Within ML-r2SCAN with hybrid band edges, amorphous Mg0.8Si0.2O1.2 on Ga2AsSb (remark: a learned potential made the glass; this method failed a lab check) is found to have an electron barrier height of 2.57 eV.
Within ML-r²SCAN, BaMgPuO6 (P-31c, no. 163) is found to have an average electron effective mass of 24.5 m_0.
the La4Cu3WO12(100) surface (P21/m, no. 11) (from the bulk band edges) was studied in ML-HSE, where its VBM depth below vacuum equals 6.46 eV.
SrBiO2F (P3m1) was studied in ML-r2SCAN+rVV10, where its average electron effective mass equals 0.83 m_0.